Estimates for ideal, clean interfaces

cubic ScAl₃(100) on top of hexagonal Ti(10-10) by ML-estimated r²SCAN+rVV10 -> W_sep 3.76 J m-2
Pm-3m Ti3AlC(100) on I4/mmm Ba3In2O6(001) by ML-estimated r²SCAN+rVV10 (remark: this method failed a lab check: work of separation) -> W_sep 2.22 J m-2
cubic Cu(111) on top of hexagonal CoSn(0001) by ML-estimated r²SCAN+rVV10 -> W_sep 3.27 J m-2
tetragonal Mo₂N(001) on top of tetragonal TiGa₃(001) by ML-estimated r²SCAN+rVV10 -> W_sep 3.38 J m-2
cubic AcH₂(111) on top of rhombohedral BiI₃(01-12) by ML-estimated r²SCAN+rVV10 (remark: this method failed a lab check: work of separation) -> W_sep 1.49 J m-2
hexagonal V₂AlC(0001) on top of cubic Co₂MnSn(111) by ML-estimated r²SCAN+rVV10 -> W_sep 5.2 J m-2
W(100) [Im-3m] on top of cubic HfB₁₂(100) by ML-estimated r²SCAN+rVV10 -> W_sep 5.47 J m-2
P-6m2 ZrTe(10-10) on Pnma CaSnO3(010) by ML-estimated r²SCAN+rVV10 (remark: this method failed a lab check: work of separation) -> W_sep 0.45 J m-2
hexagonal Ho(0001) on top of cubic Sc₃InN(111) by ML-estimated r²SCAN+rVV10 -> W_sep 2.78 J m-2
rhombohedral ZnSnF₆(01-12) on top of trigonal GaPO₄(10-10) by ML-estimated r²SCAN+rVV10 -> W_sep 0.91 J m-2
tetragonal AgIn₅Se₈(001) on top of tetragonal BiOCl(001) by ML-estimated r²SCAN+rVV10 -> W_sep 0.18 J m-2
Fm-3m PbF2(110) on Pm-3m UO3(110) by ML-estimated r²SCAN+rVV10 -> W_sep 0.99 J m-2
hexagonal YSi₂(11-20) on top of rhombohedral Ni₃C(11-23) by ML-estimated r²SCAN+rVV10 -> W_sep 3.26 J m-2
cubic PrMg(111) on top of cubic FeRh(100) by ML-estimated r²SCAN+rVV10 -> W_sep 3.09 J m-2
trigonal PtTe₂(0001) on top of hexagonal Re(0001) by ML-estimated r²SCAN+rVV10 -> W_sep 1.96 J m-2
cubic Rh(111) on top of orthorhombic SrCaSn(100) by ML-estimated r²SCAN+rVV10 (remark: this method failed a lab check: work of separation) -> W_sep 2.01 J m-2
tetragonal Ga₂AsP(100) [zincblende (110)] on top of cubic Y₂O₃(110) by ML-estimated r²SCAN+rVV10 -> W_sep 1.64 J m-2
cubic Li(110) on top of cubic InP(110) by ML-estimated r²SCAN+rVV10 (remark: this method failed a lab check: work of separation) -> W_sep 1.72 J m-2
R-3m PtCoO2(0001) on Fd-3m HfW2(100) by ML-estimated r²SCAN+rVV10 -> W_sep 6.8 J m-2
cubic Ni(111) on top of cubic Li(100) by ML-estimated r²SCAN+rVV10 -> W_sep 2.39 J m-2
cubic LaSn₃(100) on top of orthorhombic ZnSiN₂(100) by ML-estimated r²SCAN+rVV10 (remark: this method failed a lab check: work of separation) -> W_sep 2.09 J m-2
tetragonal MoB(001) on top of monoclinic TaSe₃(10-1) by ML-estimated r²SCAN+rVV10 -> W_sep 0.92 J m-2
cubic ZrC(100) on top of trigonal SrMg₂Bi₂(10-11) by ML-estimated r²SCAN+rVV10 (remark: this method failed a lab check: work of separation) -> W_sep 0.88 J m-2
tetragonal TiAl₃(101) on top of orthorhombic ZrGe₂(010) by ML-estimated r²SCAN+rVV10 -> W_sep 3.01 J m-2